About these data: all values are estimated by a machine-learned model of the named method and are neither calculated nor measured. Some random noise has been added.

Within the ML-estimated r2SCAN approximation, the bulk-to-interface segregation energy for Ti at an interstitial site where W meets Si(110) (remark: an idealized interface) takes the value -1.9 eV.
Next is Ga on a host lattice site at the interface between Pb and Si(001) (remark: an idealized interface), where ML-estimated r2SCAN puts the dopant segregation energy (positive if the dopant prefers the semiconductor interior to every interface site) at -0.99 eV.
For an extra Al atom between lattice sites at the boundary between Si(110) and a film of Ir₂Si (remark: an idealized interface), we find the ML-estimated r2SCAN segregation energy (minimum dopant energy over interface sites minus its energy within the semiconductor) to be -2.9 eV.
In the case of Be on a host lattice site at the boundary between SiGe(110) and a film of VCoSi (remark: an idealized interface), the segregation energy (negative when the best interface site is more stable than a site inside the semiconductor) from ML-estimated r2SCAN is about -0.75 eV.
Note that the ML-estimated r2SCAN interface segregation energy (lowest-energy interface site minus semiconductor bulk site) for Sb on a host lattice site at the interface that Si(001) forms with CaGe (remark: an idealized interface) is about -1.8 eV.
According to ML-estimated r2SCAN, the interface segregation energy (lowest-energy interface site minus semiconductor bulk site) for an extra H atom between lattice sites at the interface of Si(111) with an overlayer of NbNi₃ (remark: an idealized interface) equals -0.9 eV.
The ML-estimated r2SCAN functional places the interface segregation energy (lowest-energy interface site minus semiconductor bulk site) for interstitial Mn sitting between the GdSi₂ film and the Si(001) surface (remark: an idealized interface) at about -3.1 eV.
As for an interface between PtAl₂ and Si(110) containing the Ti interstitial (remark: an idealized interface), the dopant segregation energy with ML-estimated r2SCAN comes out at -2.8 eV.
If you need the solute segregation energy (energy with the dopant at its preferred interface site less that with it in the semiconductor) for the Mo₂B/Si(001) heterointerface hosting one Ru atom in an interstitial position (remark: an idealized interface), ML-estimated r2SCAN gives -2.22 eV.
We report the ML-estimated r2SCAN segregation energy (final minus initial energy as the dopant leaves the semiconductor interior for the best interface site) for the Na_i defect at the boundary between Si(001) and a film of Ta₂Si (remark: an idealized interface) as -0.70 eV.
System: an extra vanadium atom between lattice sites at the amorphous Tm₀.₇Al₀.₃O₀.₉₁N₀.₃₉/SiGe₃(001) interface (remark: an idealized interface; a learned potential made the glass); functional: ML-estimated r2SCAN; segregation energy per dopant atom: -5.95 eV.
The short answer is that the ML-estimated r2SCAN bulk-to-interface segregation energy for the V₃Pd/Si(110) heterointerface hosting the Mo_i defect (remark: an idealized interface) is about -2.6 eV.
Method: ML-estimated r2SCAN; property: dopant segregation energy; structure: an interface between YNi and Ge(110) containing the Mo_i defect (remark: an idealized interface); value: about -3.3 eV.
If you need the interface segregation energy for interstitial Zr where Lu meets Si(111) (remark: an idealized interface), ML-estimated r2SCAN gives about -3.2 eV.
With the ML-estimated r2SCAN functional, the interface segregation energy (lowest-energy interface site minus semiconductor bulk site) for an interstitial Cu atom at the interface between amorphous Mg₀.₈Al₀.₂O₁.₁ and Si(001) (remark: an idealized interface; a learned potential made the glass) works out to -0.33 eV.
